These calculated values have been blurred a little, so none is exact

4H-SiC, S incorporated on the C sublattice paired with P incorporated on the C sublattice / approximate HSE06 (remark: at or just beyond a band edge in HSE06) / transition level above valence band (0/-1) 3.32 eV
ferroelectric orthorhombic HfO₂, H in an interstitial position paired with a Hf monovacancy / approximate HSE06 (remark: the host may rearrange around v_Hf–H_i(0)) / transition level above valence band (0/-1) 1.56 eV